Properties predicted by machine learning for real and hypothetical materials (not calculations).

ML-r2SCAN meta-GGA run on NiGa–silicon(100) interface, with Bi segregation finished: specific interface energy γ_i = 0.91 J m⁻²
ML-r2SCAN meta-GGA run on LaZn4–gallium nitride (10-10) interface finished: specific interface energy γ_i = 0.78 J m⁻²
ML-r2SCAN meta-GGA run on LaIr2–gallium nitride (000-1) interface finished: specific interface energy γ_i = 1.24 J m⁻²
ML-r2SCAN meta-GGA run on IrSi on diamond(001) finished: specific interface energy γ_i = 3.97 J m⁻²
ML-r2SCAN meta-GGA run on ZrGa on InAlAs2(110) finished: specific interface energy γ_i = 0.18 J m⁻²
ML-r2SCAN meta-GGA run on dimolybdenum carbide–In2AsP(001) interface finished: specific interface energy γ_i = 1.30 J m⁻²
ML-r2SCAN meta-GGA run on ZrZn–cadmium telluride (001) interface finished: specific interface energy γ_i = 0.21 J m⁻²
ML-r2SCAN meta-GGA run on dinickel silicide–diamond(100) interface finished: specific interface energy γ_i = 4.04 J m⁻²
ML-r2SCAN meta-GGA run on vanadium aluminum carbide–gallium nitride (000-1) interface finished: specific interface energy γ_i = -0.09 J m⁻²
ML-r2SCAN meta-GGA run on ErPt3 on Ge(110) finished: specific interface energy γ_i = 0.17 J m⁻²
ML-r2SCAN meta-GGA run on calcium monosilicide–InAlP2(001) interface finished: specific interface energy γ_i = -0.53 J m⁻²
ML-r2SCAN meta-GGA run on TiGa3–zinc telluride (110) interface finished: specific interface energy γ_i = 1.10 J m⁻²
ML-r2SCAN meta-GGA run on TaNi3–zinc sulfide (110) interface finished: specific interface energy γ_i = 1.34 J m⁻²
ML-r2SCAN meta-GGA run on vanadium nitride–zinc oxide (10-10) interface finished: specific interface energy γ_i = 0.19 J m⁻²
ML-r2SCAN meta-GGA run on nitinol–silicon(111) interface, with Ge segregation finished: specific interface energy γ_i = -0.19 J m⁻²
ML-r2SCAN meta-GGA run on Ti2Cu3–aluminum nitride (000-1) interface finished: specific interface energy γ_i = 1.84 J m⁻²
ML-r2SCAN meta-GGA run on YPt3–β-Ga2O3(-201) interface finished: specific interface energy γ_i = 0.11 J m⁻²
ML-r2SCAN meta-GGA run on yttrium monosilicide–O-terminated diamond(110) interface finished: specific interface energy γ_i = -3.51 J m⁻²
ML-r2SCAN meta-GGA run on VP on O-terminated diamond(001) finished: specific interface energy γ_i = -2.42 J m⁻²
ML-r2SCAN meta-GGA run on Eu on AlGaSb2(110) finished: specific interface energy γ_i = -2.60 J m⁻²
ML-r2SCAN meta-GGA run on tantalum carbide–diamond(110) interface finished: specific interface energy γ_i = 4.62 J m⁻²
ML-r2SCAN meta-GGA run on cobalt aluminide–zinc oxide (10-10) interface finished: specific interface energy γ_i = -0.59 J m⁻²
ML-r2SCAN meta-GGA run on ZrOs2–3C-SiC(100) interface finished: specific interface energy γ_i = 1.63 J m⁻²
ML-r2SCAN meta-GGA run on platinum monobismuthide–O-terminated diamond(110) interface finished: specific interface energy γ_i = 2.07 J m⁻²
ML-r2SCAN meta-GGA run on ruthenium diboride–diamond(111) interface finished: specific interface energy γ_i = 3.56 J m⁻²
ML-r2SCAN meta-GGA run on PtIn2–SiGe(100) interface finished: specific interface energy γ_i = 0.79 J m⁻²
ML-r2SCAN meta-GGA run on TaRh3–6H-SiC(000-1) interface finished: specific interface energy γ_i = 1.00 J m⁻²
ML-r2SCAN meta-GGA run on trimolybdenum silicide–6H-SiC(0001) interface finished: specific interface energy γ_i = 2.26 J m⁻²
ML-r2SCAN meta-GGA run on Ti2AlC–aluminum nitride (000-1) interface finished: specific interface energy γ_i = 0.05 J m⁻²
ML-r2SCAN meta-GGA run on ErZn12 on BP(001) finished: specific interface energy γ_i = 1.13 J m⁻²
ML-r2SCAN meta-GGA run on iridium monosilicide–zinc selenide (110) interface finished: specific interface energy γ_i = 1.71 J m⁻²
ML-r2SCAN meta-GGA run on Ti2Ga–4H-SiC(000-1) interface finished: specific interface energy γ_i = 1.17 J m⁻²